# Output of a DFT surrogate for known or invented materials (not first-principles results)

When HfZr2CuIr2Ga3 [#8] is calculated with ML-r²SCAN, the reflectance at 650 nm is 54 %.
We ran ML-r²SCAN on RhAuZn2 [#123] and found that its reflectance at 650 nm is 57 %.
When CuTeF [#31] is calculated with ML-r²SCAN, the reflectance at 650 nm is 57 %.
When ScNiGe3 [#107] is calculated with ML-r²SCAN, the reflectance at 650 nm is 63 %.
We ran ML-r²SCAN on Sr2CuPt2 [#160] and found that its reflectance at 650 nm is 44 %.
We ran ML-r²SCAN on Mg4Pd2InAl [#187] and found that its reflectance at 650 nm is 60 %.
We ran ML-r²SCAN on Ba2AgMn3Sn4 [#115] and found that its reflectance at 650 nm is 49 %.
We ran ML-r²SCAN on MgSnGa3 [#11] and found that its reflectance at 650 nm is 81 %.
We ran ML-r²SCAN on Ho6Co2Ga [Immm] and found that its reflectance at 650 nm is 55 %.
When Sc4Ir2ZnGa [R-3m] is calculated with ML-r²SCAN, the reflectance at 650 nm is 40 %.
When ScMgNb2B4 [#160] is calculated with ML-r²SCAN, the reflectance at 650 nm is 50 %.
We ran ML-r²SCAN on Sc2Rh5Sb [#55] and found that its reflectance at 650 nm is 54 %.
When Au6Zn5Ga [#65] is calculated with ML-r²SCAN, the reflectance at 650 nm is 72 %.
When Hf6P2Se [#12] is calculated with ML-r²SCAN, the reflectance at 650 nm is 52 %.
When Al2Zn4Cu6Ag3Pd6Pt3 [#115] is calculated with ML-r²SCAN, the reflectance at 650 nm is 66 %.
When ScRu9Sb2 [#123] is calculated with ML-r²SCAN, the reflectance at 650 nm is 66 %.
We ran ML-r²SCAN on Ca6Bi3As3Pd4 [#2] and found that its reflectance at 650 nm is 43 %.
We ran ML-r²SCAN on Sc6Ga2BTe2Se [P63/mmc] and found that its reflectance at 650 nm is 43 %.
We ran ML-r²SCAN on Ta9Ga4Ge8Rh12 [#71] and found that its reflectance at 650 nm is 53 %.
We ran ML-r²SCAN on Y5Si2B8 [#127] and found that its reflectance at 650 nm is 44 %.
When ZrSnZn3 [Cmmm] is calculated with ML-r²SCAN, the reflectance at 650 nm is 57 %.
When BaZnGe [#187] is calculated with ML-r²SCAN, the reflectance at 650 nm is 45 %.
We ran ML-r²SCAN on Ca9In4C [#87] and found that its reflectance at 650 nm is 56 %.
When Sc4Cu15Sn3Pt22 [#127] is calculated with ML-r²SCAN, the reflectance at 650 nm is 60 %.